# ML estimates for materials that may not exist (not simulated directly)

an ML model of the study of adsorption in HSE06 (starting from r²SCAN+rVV10's structures) run on LuInO3 (space group Pnma), (001) surface plane finished: E_ad of O using HSE06 = 2.3 eV
ML-RPBE run on Sr3Y3Hf4Te16 (space group I4mm), (105) surface plane finished: CO adsorption energy (RPBE) = -0.7 eV
an ML model of the study of adsorption in HSE06 (starting from r²SCAN's structures) run on NiPt2Ga3 (space group Cmmm), (010) surface plane finished: E_ad of O using HSE06 = 1.1 eV
ML-r²SCAN run on Ta2Al3C4 (space group P63/mmc), (21-30) surface plane finished: energy of adsorption of CH3 (r²SCAN meta-GGA) = -0.5 eV
ML-r²SCAN run on ThN2InAl (space group P4/nmm), (112) surface plane finished: energy of adsorption of NH2 (r²SCAN meta-GGA) = -1.2 eV
ML-RPBE run on ZrNi2P2 (space group I4/mmm), (001) surface plane finished: DFT (RPBE) adsorption energy for H* = 0.0 eV
ML-RPBE run on CrSiSbO6 (space group P42nm), (110) surface plane finished: DFT (RPBE) adsorption energy for H* = -1.6 eV
ML-r²SCAN run on WGa (space group Cmcm), (130) surface plane finished: r²SCAN adsorption energy of F = -1.1 eV
an ML model of the study of adsorption in HSE06 (starting from r²SCAN's structures) run on ordered Hf1.5Ti0.5N (space group Pm), (001) surface plane finished: E_ad of H using HSE06 = -1.5 eV
an ML model of the study of adsorption in HSE06+D4 (starting from r²SCAN's structures) run on Mn3Fe2Co15Sb60 (space group R-3), (01-12) surface finished: E_ads of CO (HSE06+D4) = -1.7 eV
ML-RPBE run on Cs7SbTe2 (space group P21/m), (001) surface plane finished: DFT (RPBE) adsorption energy for Cl* = -1.9 eV
an ML model of the study of adsorption in HSE06+D4 (starting from r²SCAN's structures) run on W3Si (space group Pm-3n), (100) surface plane finished: E_ads of CO (HSE06+D4) = -2.3 eV